According to ML-r²SCAN, Y5Ga3PdRh (Cmcm) has a Re εr at 633 nm wavelength of -2.8.

At the ML-r²SCAN level, MgZr4Ta2Ga2Pd2 (Cmm2) shows an interband ε2 at 1 eV of 39.8.

At the ML-r²SCAN level, tetragonal VGa5Te (P4/mmm) shows a Pugh's ratio B/G of 1.94.

At the ML-r2SCAN+U shifted to the HSE06 gap level, tetragonal Cs2GaF6 (I4/mmm) shows a direct absorption onset at α = 1 μm⁻¹ of 2.13 eV.